formula	symmetry	method	cohesive energy with SOC [eV per atom]
LaPd3Sn2	C2/m	ML-r2SCAN meta-GGA	4.51
Hg3Au3Te8	R-3m	ML-r2SCAN+rVV10	2.35
La2Pd4Pt2Si	I4/m	ML-r2SCAN meta-GGA	5.27
Y4IrTa2Zn	R-3m	ML-r2SCAN meta-GGA	5.07